Predictions of a model fitted to DFT for materials that may not exist (not simulated directly).

Calculations on Ba incorporated on the Rb sublattice (Ba_Rb) in NASICON-type RbSn2(PO4)3 (in the growth environment that most promotes this defect) with ML-r²SCAN with HSE06 band edges (remark: further charges may be stable) yield a formation energy with Fermi level in mid gap of -0.4 eV.